# Properties predicted by machine learning for materials that may not exist

compound, space group, method, electron DOS effective mass [m_e]
C8H5ClN4, #14, ML-r²SCAN+rVV10, 6.9
Ag3Cr6Al2Cs3H12, #11, ML-r2SCAN, 2.54
CsCl2H5S2O6, #19, ML-r²SCAN+rVV10, 5.2
Bi3LaSe6, #11, ML-r²SCAN+rVV10, 1.10
BaCaSe2, R3m, ML-r²SCAN+rVV10, 1.15
Fe11CrMn3La4O28, #2, ML-r²SCAN+U, 4.0
TiMg8Hf4Ge3O24, #225, ML-r2SCAN, 8.7
VFeS3, #1, ML-r²SCAN+rVV10, 4.9